Machine-learning estimates for known or invented materials (not calculations)

Crystal	Symmetry	System	Method	Remark	Result
PoO2	Fm-3m	interstitial H (H(i))	ML-hybrid DFT (HSE06)	further charges may be stable	(+1/0) level relative to the valence band maximum 2.55 eV
Ti5NiSn2	Pm	(10-1) surface	ML-DFT (r2SCAN)	-	work function 4.09 eV
B2 HoMg	-	(111) surface	ML-DFT (r2SCAN)	-	work function 3.15 eV
CdTiSiO5	P-3	-	ML-DFT (r2SCAN)	-	ion-clamped dielectric constant 4.30
Rb2ZrBr4Cl2	I4/mmm	Br_Zr–Zr_Br double antisite, charge: 0	ML-r2SCAN+rVV10	-	energy required to interchange two atoms on nearby lattice sites 4.34 eV
crystalline RhW/ZrO2 interface	-	-	ML-DFT (r2SCAN)	a learned potential made the glass; this method failed a lab check	WF_eff 4.23 eV
Rh2KBa2W2O8(PO4)	P-1	-	ML-DFT (r2SCAN)	-	low-frequency dielectric constant 12.2
GeMoWO8	P4/nnc	-	ML-r2SCAN+rVV10	without LO-TO splitting	highest-frequency Γ mode without LO–TO splitting 1004 cm-1